Surrogate-model predictions

compound  method  remark  work of separation [J m-2]
InTaO₄(010) with an Al₃Sc(111) overlayer  surrogate r2SCAN+rVV10  this method failed a lab check: a work of adhesion's change between two substrates  2.02
AuSn₄(001) on top of MoSe₂(0001)  surrogate r2SCAN+rVV10  this method failed a lab check: work of separation  0.42
I4/mmm Y2BiO2(001) on R-3m Ba3Nb2O8(01-12)  surrogate r2SCAN+rVV10  this method failed a lab check: work of separation  1.08
Y₂BiO₂(001) on top of LaScO₃(100)  surrogate r2SCAN+rVV10  this method failed a lab check: work of separation  1.39
Pb(111) on Mo2N(101) (anti-anatase structure)  surrogate r2SCAN+rVV10  this method has passed no lab check, and failed one on pairs that react  1.7
YbSi₂(10-11) on top of TaON(100)  surrogate r2SCAN+rVV10  this method failed a lab check: work of separation  1.32
Ti₅Si₃(10-11) on top of ScSi(010)  surrogate r2SCAN+rVV10  -  2.83
NbRuSb(110) on top of CsF(100)  surrogate r2SCAN+rVV10  -  0.86